Surrogate-model predictions

* hexagonal V2AlC(0001)/orthorhombic IrGe(001) interface: estimated r²SCAN+rVV10 work of separation (WoS) 4.3 J/m²
* cubic SrHg(110)/cubic MgAl2O4(110) interface: estimated r²SCAN+rVV10 (remark: this method failed a lab check: work of separation) work of separation (WoS) 1.2 J/m²